Learned estimates of DFT results for real and hypothetical materials (not simulated directly)

crystal & space group & method & static dielectric constant \\
\hline
monoclinic YTeN$_3$ & P2$_1$/m & ML-r2SCAN & 17.1 \\
triclinic BaGeGa$_2$Se$_6$ & P1 & ML-r2SCAN & 14.2 \\